Machine-learning estimates (not simulated directly)

Crystal; Space group; System; Theory; Remark; Result
WC (11-20) [P-6m2] on top of Ba2ZrS4 (001) [I4/mmm]; -; -; ML-r2SCAN+rVV10 with HSE06 band edges; this method failed a lab check; electron barrier -0.82 eV
C20H22N2O; P1; V_C^{×}, C-rich limit; ML-r2SCAN; -; defect formation energy 0.12 eV
non-crystalline tellurium lanthanum bismuth phosphorus oxide (La/(Te+La+Bi+P) = 0.22, Bi/(Te+La+Bi+P) = 0.09, P/(Te+La+Bi+P) = 0.09); -; -; ML-r2SCAN; a learned potential made the glass; static dielectric constant 18.4
ZnS (001) contacted by YSi; -; -; ML-r2SCAN; -; interface energy -1.17 J/m²